Estimated by a model fitted to DFT

Crystal	Method	Remark	Result
Pb(110) grown on PtTe2(0001)	estimated r2SCAN+rVV10	-	ideal work of separation (W_sep) 0.63 J/m2
Ta2Si(101) grown on Mo2GaC(0001)	estimated r2SCAN+rVV10	-	ideal work of separation (W_sep) 4.94 J/m2
interface between Ni(111) and Ta-terminated Ta2N(0001)	estimated r2SCAN+rVV10	this method has passed no lab check, and failed one on pairs that react	separation work 5.64 J/m2
I4/mcm W2B(101) on I-4 Cu2ZnSnS4(100)	estimated r2SCAN+rVV10	this method failed a lab check: work of separation	ideal work of separation (W_sep) 2.52 J/m2